Estimated by a model fitted to DFT

formula & space group & system & method & remark & result \\
\hline
HfO2 & Pca21 & Ta on Hf's site next to interstitial K & surrogate HSE06 & shallow levels aren't counted & (3-/4-) defect level above the top of the valence band 5.4 eV \\
3C-silicon carbide & F-43m & Si-vacancy-assisted migration of Si-site Cl, -1 charge state & surrogate r2SCAN & - & migration barrier 4.64 eV \\